Machine-learning estimates, not calculations

[ML-estimated r2SCAN+rVV10] cubic HfN(100) on a trigonal Te(10-10) substrate (remark: this method failed a lab check: work of separation): interface separation energy = 1.6 J m⁻²
[ML-estimated r2SCAN+rVV10] Bi(0001)/BaO(110) interface (remark: this method failed a lab check: a work of adhesion's change between two substrates): work of interfacial separation per unit area = 0.6 J m⁻²
[ML-estimated r2SCAN+rVV10] tetragonal NbP(001) on an orthorhombic SrZnO2(001) substrate (remark: this method failed a lab check: work of separation): interface separation energy = 2.3 J m⁻²
[ML-estimated r2SCAN+rVV10] hexagonal Ta5N6(10-10) on a fcc Cu(100) substrate: interface separation energy = 3.6 J m⁻²